Throughout this document, values are a machine-learned model's estimates of what the named functional would produce, not calculations or measurements. Some random noise has been added.

In the ML-estimated r2SCAN+rVV10 description of an overlayer of Cu(111) on Mo2N(001) (anti-anatase structure) with H at an areal density of 2.8 nm^-2 at the buried interface (remark: this method has passed no lab check, and failed one on pairs that react), the work of separation is about 2.67 J/m2.
The segregation energy for one C atom in an interstitial position located at the Si(111)/ScRu boundary (remark: an idealized interface), according to ML-estimated r2SCAN, is -2.8 eV.
Based on ML-estimated r2SCAN, the segregation energy per dopant atom for an interface between VGe2 and Si(111) containing interstitial Li (remark: an idealized interface) is estimated at about -0.8 eV.
For one Ni atom in an interstitial position in the first coordination shell of Ag on the Si sublattice in zircon, ZrSiO4, the ML-estimated HSE06 binding energy (neutral pair relative to its separate neutral parts, positive if bound) is about 6.2 eV.
In ML-estimated r2SCAN, the segregation energy (minimum dopant energy over interface sites minus its energy within the semiconductor) associated with N on the Si sublattice at the interface of Si(111) with an overlayer of Ta5Si3 (relaxed from COD 1528331) (remark: an idealized interface) is -2.6 eV.
With the ML-estimated HSE06 functional, the pair binding energy (neutral charge states, negative if unbound) for the nearest-neighbour configuration of Zr on the Ge sublattice and the As-on-Si substitution in SiGe, ordered as zinc blende (the real alloy is random) works out to about 1.3 eV.
